# Surrogate-model predictions for known or invented materials

ML-r2SCAN+U run on orthorhombic NiMnO3 [Pnna], at 300 K finished: isotopically pure lattice thermal conductivity = 21.1 W/(m K)
ML-HSE06 + spin-orbit coupling run on Ge0.9375Sn0.0625/Si0.40625Ge0.59375 on Ge(001) (remark: this method failed a lab check) finished: electron barrier from the first layer into the second = -0.20 eV
ML-r2SCAN with HSE06's shift run on amorphous Fe94Zr6 oxide (remark: a learned potential made the glass; this method failed a lab check) finished: predicted Tauc gap = 3.84 eV
ML-r2SCAN+rVV10 with HSE06 band edges run on Ti (0001)/KCl (110) (rock salt structure) interface finished: electron barrier = 1.15 eV
ML-r²SCAN run on orthorhombic Fe3Ta2O8 [Cmce] finished: electronic permittivity = 4.63
ML-r2SCAN+rVV10 run on monoclinic LiSeO2Cl [P2_1/m] finished: hole mass = 1.32 m_e
an ML model of the study of adsorption in HSE06+D4 (starting from r2SCAN+rVV10's structures) run on monoclinic ordered NiGe0.75Si0.25 [P2_1/m], (012) surface plane finished: adsorption energy of S by HSE06+D4 = -1.24 eV
ML-r²SCAN run on tetragonal HfPt7Si2 [I4/mmm] finished: energy of formation = -0.93 eV per atom
ML-r²SCAN run on triclinic Ir3BeSi4 [P-1] finished: shear modulus = 103 GPa
ML-HSE06 run on monoclinic IrSb2 [P2_1/c], substitutional Se on the Sb site (remark: further charges may be stable) finished: transition level above valence band (+1/0) = 0.54 eV
ML-r²SCAN run on triclinic La3Al5SiO14 [P-1] finished: static permittivity = 13.5
ML-r²SCAN run on cubic Pa21NbSb28Te21Se2 [Im-3m] finished: bulk modulus = 70 GPa